Surrogate-model predictions

P63/mmc Tc(0001) on P-421c Pd4S(100) by ML-r2SCAN+rVV10 → work of separation (WoS) 4.1 J m-2
cubic CoAl (111) on a monoclinic Bi2Ti4O11 (201) substrate by ML-r2SCAN+rVV10 (remark: this method failed a lab check: work of separation) → work of separation (WoS) 1.9 J m-2
tetragonal VNi3 (001) on an orthorhombic Ag2O3 (010) substrate by ML-r2SCAN+rVV10 (remark: this method failed a lab check: work of separation) → work of separation (WoS) 8 J m-2
F-43m AlP(110) on Pnma NdRhO3(100) by ML-r2SCAN+rVV10 → work of separation (WoS) 2.5 J m-2